ML-r2SCAN+rVV10 predicts that a (100)-oriented AuWSe3 surface [P-1, triclinic] has a surface energy of 0.23 J m⁻².
ML-HSE06 with spin-orbit coupling predicts that MgAs2 [P-3m1, trigonal] has an estimated band gap of 0.00 eV.
ML-r2SCAN0 predicts that RuGe [P213, cubic] (remark: without LO-TO splitting) has a highest optical phonon frequency at Γ of 306 cm⁻¹.
an ML model of a dielectric-dependent hybrid with spin–orbit coupling gives KTaO3/Ba0.5Pb0.5Sn0.25Ti0.75O3 on PrScO3(001) (remark: this method failed a lab check) a ΔE_c (second layer relative to the first layer) of -0.27 eV.